# Estimates from a network trained on simulations for real and hypothetical materials

Within ML-r2SCAN+rVV10, amorphous Ag17Sb56Te27 (at.%) (remark: a learned potential made the glass) is found to have a density of 6.59 g/cm³.
amorphous Ti67La24Nb9 oxide was studied in ML-r2SCAN+rVV10 (remark: a learned potential made the glass), where its density equals 4.73 g/cm³.
amorphous La0.35Hf0.27Zr0.22Al0.16O0.98N0.51 was studied in ML-r2SCAN+rVV10 (remark: a learned potential made the glass), where its density equals 6.60 g/cm³.
amorphous La2O3–Al2O3–ZrO2–HfO2 (68.8 mol% La2O3, 9.8 mol% Al2O3, 12.5 mol% ZrO2, 8.9 mol% HfO2) was studied in ML-r2SCAN+rVV10 (remark: a learned potential made the glass), where its density equals 6.11 g/cm³.
Within ML-r2SCAN+rVV10, amorphous Si42B33Y25 oxynitride with 64% N (remark: a learned potential made the glass) is found to have a density of 3.43 g/cm³.
Within ML-r2SCAN+rVV10, amorphous Ge14As12P17Te57 (at.%) (remark: a learned potential made the glass) is found to have a density of 5.10 g/cm³.
Within ML-DFT (r2SCAN), amorphous Ni65Fe35 (at.%) (remark: a learned potential made the glass) is found to have a density of 8.48 g/cm³.
Within ML-r2SCAN+rVV10, amorphous Sn14Se9S77 (at.%) (remark: a learned potential made the glass) is found to have a density of 2.92 g/cm³.
amorphous Ag7Se93 (at.%) was studied in ML-r2SCAN+rVV10 (remark: a learned potential made the glass), where its density equals 4.65 g/cm³.
Within ML-r2SCAN+rVV10, amorphous Sn22Se78 (at.%) (remark: a learned potential made the glass) is found to have a density of 4.68 g/cm³.
amorphous Zr86Ta14 oxide was studied in ML-r2SCAN+rVV10 (remark: a learned potential made the glass), where its density equals 5.96 g/cm³.
amorphous Y39Si29Mg20Ti12 oxide was studied in ML-r2SCAN+rVV10 (remark: a learned potential made the glass), where its density equals 3.96 g/cm³.
amorphous Ti43Cu42Ir9Co6 (at.%) was studied in ML-DFT (r2SCAN) (remark: a learned potential made the glass), where its density equals 8.03 g/cm³.
Within ML-r2SCAN+rVV10, amorphous In46Sb19Se25S10 (at.%) (remark: a learned potential made the glass) is found to have a density of 5.86 g/cm³.
a-Si0.71Ca0.2B0.09Ox was studied in ML-r2SCAN+rVV10 (remark: a learned potential made the glass), where its density equals 2.42 g/cm³.
Within ML-r2SCAN+rVV10, amorphous Zn42Au36Ni22 oxide (remark: a learned potential made the glass) is found to have a density of 7.83 g/cm³.